Machine-learning estimates for real and hypothetical materials.

| crystal | space group | method | electron polaron binding [meV] |
|---|---|---|---|
| orthorhombic InTeO | Pnma | ML-r2SCAN+rVV10 and r2SCAN | 20 |
| CuRh2O4 | Fd-3m | ML-r²SCAN | 22 |
| orthorhombic Ba2TiSiP4 | Fddd | ML-r2SCAN+rVV10 and r2SCAN | 29 |
| orthorhombic Zn2SnON2 | Cmc21 | ML-r²SCAN | 23 |
| rhombohedral Li3HoGaH3O6 | R-3c | ML-r²SCAN | 172 |
| monoclinic Sr2ZnO3 | Cc | ML-r²SCAN | 106 |
| rhombohedral SbInO3 | R3c | ML-r²SCAN | 135 |
| monoclinic Ga2Si2O7 | C2/m | ML-r²SCAN | 148 |
| tetragonal Na2La2Ti5In2O17 | I4/mmm | ML-r²SCAN | 201 |
| Y3AsO3 | I-4 | ML-r²SCAN | 99 |
| orthorhombic ZnScON | Pca21 | ML-r²SCAN | 83 |
| monoclinic V2GeO6 | C2/m | ML-r2SCAN+rVV10 and r2SCAN | 195 |
| monoclinic IrBi4Br2 | C2/m | ML-r2SCAN+rVV10 and r2SCAN | 12 |
| rhombohedral ZnGa2Se4 | R-3m | ML-r2SCAN+rVV10 and r2SCAN | 8 |
| orthorhombic Na3BeAlGe2O8 | P21212 | ML-r²SCAN | 156 |
| triclinic Cs2Ca2HfCCl2O6 | P-1 | ML-r²SCAN | 172 |